Neural-network predictions (not calculations):

At the ML-r²SCAN level, GdSF (space group Pnma) shows a vibrational free energy (100 K) of 35.1 meV/atom.
According to ML-r²SCAN, monoclinic Cs6MgSb3Au3S10 (space group P21/c) has a vibrational free energy (100 K) of 16.0 meV/atom.
According to ML-r2SCAN+rVV10, hexagonal Sn10Te5Se2S3 (space group P63/mmc) has a vibrational free energy (100 K) of 9.1 meV/atom.
According to ML-r2SCAN+rVV10, trigonal RbInSb (space group P-3m1) has a vibrational free energy (100 K) of 5.4 meV/atom.